Estimates for ideal, clean interfaces

{"compound": "Fd-3m CoCr2O4(110) on Pm-3m TlBr(110)", "method": "ML-predicted r2SCAN+rVV10", "work of separation W_sep [J m-2]": 0.7}
{"compound": "RuO₂(110)/Cu₂HgSiTe₄(001)", "method": "ML-predicted r2SCAN+rVV10", "remark": "this method failed a lab check: work of separation", "work of separation W_sep [J m-2]": 0.8}
{"compound": "Pm-3m ScF3(110) on P4mm BaTiO3(100)", "method": "ML-predicted r2SCAN+rVV10", "work of separation W_sep [J m-2]": 0.7}
{"compound": "CuZn(110)/anti-rutile-structured Ti₂N(110) interface", "method": "ML-predicted r2SCAN+rVV10", "remark": "this method has passed no lab check, and failed one on pairs that react", "work of separation W_sep [J m-2]": 2.9}
{"compound": "MgCl₂(0001)/PrCuS₂(001)", "method": "ML-predicted r2SCAN+rVV10", "work of separation W_sep [J m-2]": 0.2}
{"compound": "LiBr(100)/NaBr(110)", "method": "ML-predicted r2SCAN+rVV10", "work of separation W_sep [J m-2]": 0.2}
{"compound": "ZrNi₃(10-10)/YZn(111)", "method": "ML-predicted r2SCAN+rVV10", "work of separation W_sep [J m-2]": 3.5}
{"compound": "I4/mcm Mo5Ge3(101) on P-31m Ta2N(10-10)", "method": "ML-predicted r2SCAN+rVV10", "work of separation W_sep [J m-2]": 4.6}